ML-r²SCAN+U and HSE06 predicts that Ba3Ho4UCuO12 (P2_1, No. 4) has a max. polar LO freq. of 717 1/cm. ML-r2SCAN predicts that Ag2HfTeO6 (R3) has a max. polar LO freq. of 708 1/cm. ML-r²SCAN and r²SCAN+rVV10 gives CdC5ONH5Br2 (C2/c, No. 15) a max. polar LO freq. of 3449 1/cm. ML-r2SCAN gives Ba2GeW2SeO12 (P-1, No. 2) a max. polar LO freq. of 924 1/cm. ML-r2SCAN predicts that Ba2YSbO6 (P2_1/c, No. 14) has a max. polar LO freq. of 708 1/cm. ML-r2SCAN gives Ba3SeO6 (R-3, No. 148) a max. polar LO freq. of 695 1/cm. ML-r2SCAN gives MgLaTl3OS6 (P2_1, No. 4) a max. polar LO freq. of 571 1/cm. ML-r²SCAN and r²SCAN+rVV10 predicts that Ba4OCl6 (Cm, No. 8) has a max. polar LO freq. of 392 1/cm. ML-r2SCAN gives GdMg2BiO5 (P-1) a max. polar LO freq. of 688 1/cm. ML-r2SCAN predicts that Li3NiO3 (P4_2/mnm, No. 136) has a max. polar LO freq. of 769 1/cm. ML-r²SCAN+rVV10 and r²SCAN predicts that Ba2AlSe4 (P21/c) has a max. polar LO freq. of 410 1/cm. ML-r²SCAN+rVV10 and r²SCAN gives Be2GeSnAs4 (I-4, No. 82) a max. polar LO freq. of 535 1/cm. ML-r²SCAN and HSE06 gives Sr2MgTeO6 (R-3, No. 148) a max. polar LO freq. of 767 1/cm. ML-r²SCAN and r²SCAN+rVV10 gives Ca4SbNTe (Cmcm) a max. polar LO freq. of 454 1/cm. ML-r²SCAN+U and HSE06 gives CsCrO3Cl (Pnma, No. 62) a max. polar LO freq. of 1080 1/cm. ML-r²SCAN+rVV10 and r²SCAN predicts that MgIn4P4Te (Imm2, No. 44) has a max. polar LO freq. of 371 1/cm. ML-r2SCAN gives Ca8Si8Ag16TeSe7S24 (R3m) a max. polar LO freq. of 547 1/cm. ML-r²SCAN and HSE06 gives LaGeVO6 (P-31c) a max. polar LO freq. of 745 1/cm. ML-r2SCAN gives CaTi(AlO3)2 (R-3, No. 148) a max. polar LO freq. of 819 1/cm. ML-r²SCAN+U and HSE06 predicts that Ni3(AsO4)2 (P2_1/c, No. 14) has a max. polar LO freq. of 893 1/cm. ML-r²SCAN and r²SCAN+rVV10 gives Ag3TaS4 (P-43m, No. 215) a max. polar LO freq. of 382 1/cm. ML-r2SCAN predicts that LaTaSe4 (C2/c, No. 15) has a max. polar LO freq. of 284 1/cm. ML-r²SCAN and HSE06 predicts that Sc7TaB24O48 (P1, No. 1) has a max. polar LO freq. of 1675 1/cm. ML-r2SCAN predicts that Bi5AgS8 (I-4, No. 82) has a max. polar LO freq. of 284 1/cm.